These calculated values have been blurred a little, so none is exact

wurtzite gallium nitride (No. 186), Ca–Mn complex (Ca_Ga–Mn_Ga); approximate HSE06; E_bind (Ca_Ga⁻¹ + Mn_Ga⁰ -> (Ca_Ga-Mn_Ga)⁻¹, positive = bound): 0.59 eV
monoclinic zirconium dioxide, Nb–Y complex (Nb_Zr–Y_Zr); approximate HSE06; E_bind (Nb_Zr⁺¹ + Y_Zr⁰ -> (Nb_Zr-Y_Zr)⁺¹, positive = bound): 0.43 eV
3C-silicon carbide, Al–C complex (Al_Si–C_Si); approximate HSE06; (+1/0) level relative to the valence band maximum: 0.13 eV
diamond cubic Si (Fd-3m), As on Si's site next to Te on Si's site; approximate HSE06; E_bind (As_Si⁺¹ + Te_Si⁺¹ -> (As_Si-Te_Si)⁺², positive = bound): 0.14 eV
HfZrO4 (Pc), La on Hf's site next to Sr on Hf's site, an ordered alloy; approximate HSE06; E_bind (La_Hf⁻¹ + Sr_Hf⁻² -> (La_Hf-Sr_Hf)⁻³, positive = bound): -0.83 eV
zincblende gallium arsenide, Cu–Zn complex (Cu_Ga–Zn_Ga); approximate HSE06; E_bind (Cu_Ga⁰ + Zn_Ga⁻¹ + h⁺ -> (Cu_Ga-Zn_Ga)⁰, positive = bound): 0.2 eV
sapphire (aluminum oxide), Hf–N complex (Hf_Al–N_O); approximate HSE06; E_bind (neutral defects, positive = bound): 5.6 eV
boron nitride (No. 194), Ta hopping between interstitial positions, hexagonal, 2+ charge state, unpaired electrons: 3; approximate r2SCAN; migration barrier in the (0 0 1) plane: 1.97 eV
wurtzite AlN (P63mc), Si on Al's site next to a vacancy of N; approximate HSE06 (remark: Si_Al–v_N(-4) may not be converged); (-3/-4) level relative to the valence band maximum: 5.65 eV
monoclinic hafnia (No. 14), In–vacancy complex (In_Hf–V_O); approximate HSE06; E_bind (In_Hf⁻¹ + V_O⁰ -> (In_Hf-V_O)⁻¹, positive = bound): 1.53 eV
β-gallium(III) oxide (No. 12), Al–vacancy complex (Al_Ga–V_Ga); approximate HSE06 (remark: Al_Ga–v_Ga can rearrange into a lower defect; v_Ga can rearrange into a lower defect); E_bind (neutral defects, positive = bound): -0.48 eV
α-quartz silica (No. 154), Sn–vacancy complex (Sn_Si–V_O); approximate HSE06; E_bind (Sn_Si⁰ + V_O⁰ -> (Sn_Si-V_O)⁰, positive = bound): 2.07 eV